Surrogate-model predictions

{"compound": "alpha-alumina", "system": "Li_Al-O_i", "method": "ML-predicted HSE06", "binding energy (positive if they attract) (between neutral defects) [eV]": 2.15}
{"compound": "4H-silicon carbide", "system": "Ge_C-Si_C", "method": "ML-estimated HSE06", "binding energy (positive if they attract) (Ge_C(+1) + Si_C(+1) → Ge_C–Si_C(+2)) [eV]": 0.75}
{"compound": "quartz (silica)", "space_group": "#154", "system": "Fe_i-H_i", "method": "surrogate HSE06", "binding energy (positive if they attract) (Fe_i(+1) + H_i(+1) → Fe_i–H_i(+2)) [eV]": -1.15}
{"compound": "wurtzite gallium nitride", "system": "Be_Ga-Zr_Ga", "method": "estimated HSE06", "binding energy (positive if they attract) (between neutral defects) [eV]": 3.39}